Task: estimate the ML-r2SCAN+U+rVV10 result for a Cl6 K1 Mn1 Ti1(1 0 0) slab in C2/c, monoclinic (from the bulk band edges).
Answer: valence band maximum below the vacuum level 5.4 eV

Task: estimate the ML-HSE06 result for a H3 La2 N1(2 0 -1) slab in C2/m, monoclinic (from the bulk band edges).
Answer: valence band maximum below the vacuum level 4.6 eV

Task: estimate the ML-r2SCAN+rVV10 result for a C₅H₅CoLu₅O₃(0 0 1) slab in P-1, triclinic (from the bulk band edges).
Answer: valence band maximum below the vacuum level 3.3 eV

Q: What does ML-r2SCAN give for a B4 O12 Th3(1 0 0) slab in I-43d, cubic (from the bulk band edges)?
A: The valence band maximum below the vacuum level is 6.8 eV.